Machine-learning estimates, not calculations

Formula & Theory & Remark & Result \\
\hline
V8N (110) [P42/mnm] covered by Ni (110) [Fm-3m] & surrogate r2SCAN+rVV10 & - & ideal work of separation (W_sep) 4.95 J/m^2 \\
P63/mmc Sm(0001) on I4/mcm Zr2Ni(101) & surrogate r2SCAN+rVV10 & - & ideal work of separation (W_sep) 2.76 J/m^2 \\
InF3 (01-12) [R-3c] covered by PrPt2 (110) [Fd-3m] & surrogate r2SCAN+rVV10 & this method failed a lab check: work of separation & ideal work of separation (W_sep) 2.73 J/m^2 \\
Ta-terminated Ta2AlC (0001) (211 MAX type) with a Na (110) overlayer & surrogate r2SCAN+rVV10 & this method has passed no lab check, and failed one on pairs that react & separation work 1.48 J/m^2 \\
Bi2S3 (100) [Pnma] covered by Co (111) [Fm-3m] & surrogate r2SCAN+rVV10 & this method failed a lab check: work of separation & ideal work of separation (W_sep) 1.73 J/m^2 \\
Pnma Co2Si(101) on Pm-3m VTc(111) & surrogate r2SCAN+rVV10 & - & ideal work of separation (W_sep) 5.01 J/m^2 \\
SrHfO3 (001) [Pnma] covered by YZn (110) [Pm-3m] & surrogate r2SCAN+rVV10 & this method failed a lab check: work of separation & ideal work of separation (W_sep) 1.6 J/m^2 \\
Fm-3m MgO(100) on Fm-3m Mg2Ge(110) & surrogate r2SCAN+rVV10 & - & ideal work of separation (W_sep) 0.52 J/m^2 \\
P213 RhSi(100) on P63mc GaN(10-10) & surrogate r2SCAN+rVV10 & this method failed a lab check: work of separation & ideal work of separation (W_sep) 2.12 J/m^2 \\
ZrIr3 (110) [Pm-3m] covered by Hf5Ge3 (10-10) [P63/mcm] & surrogate r2SCAN+rVV10 & - & ideal work of separation (W_sep) 5.74 J/m^2 \\
SrGd2O4 (001) [Pnma] covered by Mo3Ga (110) [Pm-3n] & surrogate r2SCAN+rVV10 & this method failed a lab check: work of separation & ideal work of separation (W_sep) 2.02 J/m^2 \\
Lu2Ti2O7 (100) [Fd-3m] covered by WB (001) [I41/amd] & surrogate r2SCAN+rVV10 & this method failed a lab check: work of separation & ideal work of separation (W_sep) 1.16 J/m^2 \\
Sm2O2Te (101) [I4/mmm] covered by CdCl2 (0001) [R-3m] & surrogate r2SCAN+rVV10 & - & ideal work of separation (W_sep) 0.46 J/m^2 \\
TaSi2 (0001) (C40 type) with a Sb (0001) overlayer & surrogate r2SCAN+rVV10 & this method has passed no lab check, and failed one on pairs that react & separation work 1.22 J/m^2 \\
P63/mcm Zr5Ge3(0001) on R-3m Ge4As2Te7(0001) & surrogate r2SCAN+rVV10 & this method failed a lab check: work of separation & ideal work of separation (W_sep) 2.53 J/m^2 \\
Ba3As2O8 (0001) [R-3m] covered by TaO2 (101) [P42/mnm] & surrogate r2SCAN+rVV10 & this method failed a lab check: work of separation & ideal work of separation (W_sep) 0.51 J/m^2 \\
Ba2ZnN2 (001) [I4/mmm] covered by Ga4GeO8 (001) [C2/m] & surrogate r2SCAN+rVV10 & - & ideal work of separation (W_sep) 1.09 J/m^2 \\
Fm-3m ThSe(100) on Cmme Pb2OClF(111) & surrogate r2SCAN+rVV10 & this method failed a lab check: work of separation & ideal work of separation (W_sep) 1.07 J/m^2 \\
Al (111) [Fm-3m] covered by FeNi (101) [P4/mmm] & surrogate r2SCAN+rVV10 & - & ideal work of separation (W_sep) 3.58 J/m^2 \\
TaTe2 (20-1) [C2/m] covered by MgCu2 (100) [Fd-3m] & surrogate r2SCAN+rVV10 & - & ideal work of separation (W_sep) 1.2 J/m^2 \\
I4/mcm V5Si3(110) on Pnma Cr3C(010) & surrogate r2SCAN+rVV10 & - & ideal work of separation (W_sep) 5.61 J/m^2 \\
Pna21 CdP2(110) on P2/c GdTaO4(001) & surrogate r2SCAN+rVV10 & - & ideal work of separation (W_sep) 0.7 J/m^2 \\
Ir (110) [Fm-3m] covered by WSi2 (001) [I4/mmm] & surrogate r2SCAN+rVV10 & - & ideal work of separation (W_sep) 5.21 J/m^2 \\
Ba3SnO (100) [Pm-3m] covered by Nb (100) [Im-3m] & surrogate r2SCAN+rVV10 & - & ideal work of separation (W_sep) 1.82 J/m^2 \\
P63/mcm Ti5Si3(0001) on Im-3m Mo(110) & surrogate r2SCAN+rVV10 & - & ideal work of separation (W_sep) 4.35 J/m^2 \\
ThN (100) [Fm-3m] covered by SrPd2 (100) [Fd-3m] & surrogate r2SCAN+rVV10 & - & ideal work of separation (W_sep) 2.14 J/m^2 \\
GaSb (110) [F-43m] covered by WSi2 (001) [I4/mmm] & surrogate r2SCAN+rVV10 & this method failed a lab check: work of separation & ideal work of separation (W_sep) 1.51 J/m^2 \\
Pm-3m YAg(110) on P4/nmm SmSF(001) & surrogate r2SCAN+rVV10 & this method failed a lab check: work of separation & ideal work of separation (W_sep) 1.77 J/m^2 \\
AuSn (0001) [P63/mmc] covered by Zr2InN (0001) [P63/mmc] & surrogate r2SCAN+rVV10 & - & ideal work of separation (W_sep) 3.48 J/m^2 \\
P42/mnm IrO2(110) on F-43m AlSb(110) & surrogate r2SCAN+rVV10 & this method failed a lab check: work of separation & ideal work of separation (W_sep) 2.19 J/m^2 \\
Zr5Al3C (10-10) [P63/mcm] covered by V3B2 (201) [P4/mbm] & surrogate r2SCAN+rVV10 & - & ideal work of separation (W_sep) 4.05 J/m^2 \\
KMgF3 (100) [Pm-3m] covered by Pt2Si3 (10-10) [P63/mmc] & surrogate r2SCAN+rVV10 & this method failed a lab check: work of separation & ideal work of separation (W_sep) 0.6 J/m^2 \\